Values estimated by a neural network for real and hypothetical materials (not simulated directly):

Fm-3m MgS(100) on I41/a AgTcO4(001) was studied in ML-r2SCAN+rVV10, where its interface dipole equals -0.46 eV. Within ML-r2SCAN+rVV10, Fm-3m Al(100) on P4/nmm BiOCl(001) is found to have an interface dipole of -0.15 eV. Pm3̄m TmIn₃(100) on a Pmc2₁ ScAlN₂(010) [wurtzite (10-10)] substrate was studied in ML-r2SCAN+rVV10, where its interface dipole equals 1.93 eV. Fm3̄m NaCl(100) on a Pnma BaCeO₃(010) substrate was studied in ML-r2SCAN+rVV10, where its interface dipole equals 1.62 eV. P2₁/c BaO₂H₂(001) on a Pnma Mg₂SiO₄(101) substrate was studied in ML-r2SCAN+rVV10, where its interface dipole equals -0.76 eV. Fm-3m Xe(100) on I-42d AgInTe2(001) was studied in ML-r2SCAN+rVV10, where its interface dipole equals -0.13 eV. Within ML-r2SCAN+rVV10, I4̄2d CuBSe₂(101) on a Pca2₁ HfO₂(100) substrate is found to have an interface dipole of 0.17 eV. C2/m NbAs₂(001) on a Cm B₄C(010) substrate was studied in ML-r2SCAN+rVV10, where its interface dipole equals -0.32 eV. Within ML-r2SCAN+rVV10, R3̄m GeSb₂Te₄(0001) on a P4mm PbTiO₃(100) substrate is found to have an interface dipole of -0.27 eV. Fm3̄m Ni(110) on a P6₃mc CdS(0001)A substrate was studied in ML-r2SCAN+rVV10, where its interface dipole equals -0.25 eV. Within ML-r2SCAN+rVV10, Cmcm ZrSi(010) on a P6₃mc GaN(0001)A substrate is found to have an interface dipole of -0.87 eV. Within ML-r2SCAN+rVV10, Fm3̄m PbTe(110) on a F4̄3m ZnTe(110) substrate is found to have an interface dipole of -0.49 eV. Within ML-r2SCAN+rVV10, Pnma GeSe(100) on a P2₁2₁2₁ Rb₂S₅(001) substrate is found to have an interface dipole of 0.52 eV. Fm3̄m Au(110) on a Pnna BiTaO₄(010) substrate was studied in ML-r2SCAN+rVV10, where its interface dipole equals 1.22 eV. Fm-3m LaBi(100) on P42/mnm MgH2(101) was studied in ML-r2SCAN+rVV10, where its interface dipole equals 0.20 eV. Within ML-r2SCAN+rVV10, Ia3̄ Sc₂O₃(110) on a Pa3̄ RuTe₂(110) substrate, coincidence cell 2 is found to have an interface dipole of -1.02 eV.